The following values are all machine-learning estimates of the named functional's results, rather than calculations or measurements. Some random noise has been added.

For reference, the ML-r2SCAN meta-GGA interfacial dopant segregation energy for a single selenium atom replacing Ge at the interface between PtGe2 (CaCl2 type) and Ge (111) (remark: an idealized interface) is about -2.3 eV.
For the W (110)-on-LaScO3 (100) interface carrying 0.83 ML of boron (remark: not checked against measurements), ML-r2SCAN meta-GGA gives the relaxed film-substrate work of separation as about 1.62 J/m².
What does ML-r2SCAN meta-GGA give for the relaxed interfacial work of separation of the Pd (111)-on-polar orthorhombic hafnia-structured HfO2 (210) interface carrying boron at a dose of 2.6e14 cm^-2 (remark: not checked against measurements)? about 1.0 J/m².
As for a pair made of a Si substitutional on O and a Si substitutional on O in C-type yttrium(III) oxide, the pairing energy (isolated defects minus complex) for neutral defects with ML-HSE06 hybrid DFT comes out at 0.5 eV.
For the bulk-to-interface transfer energy (dopant energy at the best interface site minus that in the semiconductor) for the WSi2/SiGe (110) interface with a single chlorine interstitial (remark: an idealized interface), the ML-r2SCAN meta-GGA value is about -2.3 eV.
The ML-r2SCAN meta-GGA best-site segregation energy for an extra niobium atom between lattice sites sitting between the a-HfO2 film and the Ge (100) surface (remark: an idealized interface; a learned potential made the glass) is -3.07 eV.
The entry for a vacancy whose nearest neighbours include one Ga and three P in elemental silicon (Si) (remark: all defects neutral) records the ML-HSE06 hybrid DFT total binding energy as 6.9 eV.
[ML-HSE06 hybrid DFT] The pair binding energy for neutral pair from neutral constituents (energy released on pairing) for Au on Ge's site next to H on Si's site in zinc-blende SiGe (F-43m, an ordered alloy) is about 1.58 eV.
Here the work of adhesion (energy per area to part the interface into relaxed surfaces, leaving the impurity where the energy is lower) for the Rh (111)/Ni2B (101) interface after the addition of fluorine at 0.15 monolayer coverage (remark: this method has passed no lab check, and failed one on pairs that react) is given by ML-r²SCAN+rVV10 as about 3.5 J/m².
For the vacancy–nitrogen complex (V_Cu–N_i) in cuprite (Cu2O), ML-HSE06 hybrid DFT gives the binding energy of the complex (> 0 is attractive) for neutral pair from neutral constituents as 0.9 eV.
The ML-r2SCAN meta-GGA value of the segregation energy (energy change on moving the dopant from inside the semiconductor to its most stable interface site) for a single hafnium interstitial where YZn3 (relaxed from COD 2106397) meets Si (110) (remark: an idealized interface) is about -2.5 eV.
Note on vanadium at an interstitial site next to Ru at an interstitial site in diamond-cubic Ge (No. 227): complex binding energy for neutral defects (energy cost of separating the pair) with ML-HSE06 hybrid DFT is 1.32 eV.
